Estimated by a model fitted to DFT

Q: What does ML-predicted r2SCAN+rVV10 give for Sr(10$\bar{1}$1) on a LiRhO$_2$(10$\bar{1}$4) substrate (remark: this method failed a lab check: work of separation)?
A: The work of separation is 2.3 J/m².

Task: estimate the ML-predicted r2SCAN+rVV10 result for Nb$_3$Si$_2$(110) on a Ti$_3$Se$_4$(10$\bar{1}$0) substrate.
Answer: work of separation 2.9 J/m²

Task: estimate the ML-predicted r2SCAN+rVV10 result for Cu$_2$HgSiS$_4$(010) on an AlGaN$_2$(010) [wurtzite (10-10)] substrate.
Answer: work of separation 0.74 J/m²

Q: What does ML-predicted r2SCAN+rVV10 give for Ni$_2$Si(001) on a Ru(10$\bar{1}$0) substrate?
A: The work of separation is 4.58 J/m².

Q: What does ML-predicted r2SCAN+rVV10 give for TiS$_2$(0001) on an AlN(0001)A substrate?
A: The work of separation is 1.62 J/m².

Q: What does ML-predicted r2SCAN+rVV10 give for cubic C(100) on a SrBi$_2$Ta$_2$O$_9$(100) substrate?
A: The work of separation is 3.93 J/m².

Q: What does ML-predicted r2SCAN+rVV10 give for P4/nmm HfSiS(001) on P63mc CuI(10-10) (remark: this method failed a lab check: work of separation)?
A: The work of separation is 0.37 J/m².

Task: estimate the ML-predicted r2SCAN+rVV10 result for Ta$_2$GaC(0001) on a NaBr(100) substrate (remark: this method failed a lab check: work of separation).
Answer: work of separation 0.48 J/m²

Task: estimate the ML-predicted r2SCAN+rVV10 result for LaS(100) on a Zr$_5$Al$_3$C(10$\bar{1}$0) substrate.
Answer: work of separation 1.5 J/m²

Q: What does ML-predicted r2SCAN+rVV10 give for MoP$_2$(010) on a LuVO$_4$(110) substrate (remark: this method failed a lab check: work of separation)?
A: The work of separation is 0.6 J/m².

Task: estimate the ML-predicted r2SCAN+rVV10 result for LuPd(110) on a Sb$_2$S$_3$(100) substrate (remark: this method failed a lab check: work of separation).
Answer: work of separation 1.87 J/m²

Q: What does ML-predicted r2SCAN+rVV10 give for the Ba(110)–α-silicon nitride-type Si$_3$N$_4$(10$\bar{1}$0) interface (remark: this method failed its lab check)?
A: The work of separation is 2.5 J/m².

Task: estimate the ML-predicted r2SCAN+rVV10 result for BaAg$_5$(0001) on a PbI$_2$(0001) [4H polytype] substrate (remark: this method failed a lab check: work of separation).
Answer: work of separation 0.41 J/m²

Task: estimate the ML-predicted r2SCAN+rVV10 result for ZnPtF$_6$(01$\bar{1}$2) on a Sr$_3$P$_2$O$_8$(0001) substrate.
Answer: work of separation 0.48 J/m²

Q: What does ML-predicted r2SCAN+rVV10 give for CaMoO$_4$(001) on a Ca$_2$Ta$_2$O$_7$(100) substrate?
A: The work of separation is 1.05 J/m².

Task: estimate the ML-predicted r2SCAN+rVV10 result for V$_5$Si$_3$(101) on a K$_2$Se(111) substrate (remark: this method failed a lab check: work of separation).
Answer: work of separation 0.89 J/m²

Q: What does ML-predicted r2SCAN+rVV10 give for Co$_2$B(110) on a RbNdO$_2$(0001) substrate (remark: this method failed a lab check: work of separation)?
A: The work of separation is 0.6 J/m².

Task: estimate the ML-predicted r2SCAN+rVV10 result for ThNi$_2$(10$\bar{1}$1) on a MgPd(110) substrate.
Answer: work of separation 2.4 J/m²

Task: estimate the ML-predicted r2SCAN+rVV10 result for Hf(0001) on IrO2(101) (rutile structure) (remark: this method has passed no lab check, and failed one on pairs that react).
Answer: work of separation 6.34 J/m²

Task: estimate the ML-predicted r2SCAN+rVV10 result for AuSn(0001) on a TiB(001) substrate.
Answer: work of separation 3.1 J/m²

Task: estimate the ML-predicted r2SCAN+rVV10 result for I4/mcm W5Si3(101) on R-3 MgPdF6(01-12) (remark: this method failed a lab check: work of separation).
Answer: work of separation 4.47 J/m²

Task: estimate the ML-predicted r2SCAN+rVV10 result for TiSi$_2$(111) (Fddd) on a Nb(110) substrate.
Answer: work of separation 3.82 J/m²

Task: estimate the ML-predicted r2SCAN+rVV10 result for Cmc21 MoP2(010) on P63/mmc Ti3AlC2(0001).
Answer: work of separation 3.72 J/m²

Q: What does ML-predicted r2SCAN+rVV10 give for BaSe$_3$(100) on a ZnTe(111)B substrate?
A: The work of separation is 0.55 J/m².

Task: estimate the ML-predicted r2SCAN+rVV10 result for Ti$_5$Te$_4$(110) on a MnF$_2$(110) substrate (remark: this method failed a lab check: work of separation).
Answer: work of separation 0.67 J/m²

Task: estimate the ML-predicted r2SCAN+rVV10 result for Ag$_3$Sn(100) on a Ru$_2$Si(001) substrate.
Answer: work of separation 2.45 J/m²

Task: estimate the ML-predicted r2SCAN+rVV10 result for VFeSb(100) on a CaHCl(001) substrate.
Answer: work of separation 0.49 J/m²

Task: estimate the ML-predicted r2SCAN+rVV10 result for In(101) on an YbSi$_2$(11$\bar{2}$0) substrate.
Answer: work of separation 1.09 J/m²

Q: What does ML-predicted r2SCAN+rVV10 give for CaTiO$_3$(100) on a trigonal Si$_3$N$_4$(10$\bar{1}$0) substrate?
A: The work of separation is 3.45 J/m².

Task: estimate the ML-predicted r2SCAN+rVV10 result for the Mo(110)–W$_2$B(101) interface (remark: this method has passed no lab check, and failed one on pairs that react).
Answer: work of separation 5.49 J/m²

Task: estimate the ML-predicted r2SCAN+rVV10 result for BaSb$_2$O$_6$(10$\bar{1}$2) on a CoF$_2$(100) substrate.
Answer: work of separation 0.83 J/m²

Task: estimate the ML-predicted r2SCAN+rVV10 result for PdCoO$_2$(01$\bar{1}$2) on a PtGe$_2$(010) substrate.
Answer: work of separation 1.74 J/m²